Machine-learning estimates, not calculations

Within estimated HSE06, Li on Hf's site next to Sr on Hf's site in HfO2 [Pca21] (remark: shallow levels aren't counted) is found to have a transition level above valence band (-2/-3) of 1.69 eV.